Estimated by a model fitted to DFT

We ran estimated HSE06 on the Li_Hf-Li_i complex in Hf0.5Zr0.5O2 in hafnia's polar orthorhombic form, with Hf and Zr in alternate (001) planes and found that its binding energy (attraction positive) for Li_Hf(-3) + Li_i(+1) → Li_Hf–Li_i(-2) is 1.47 eV.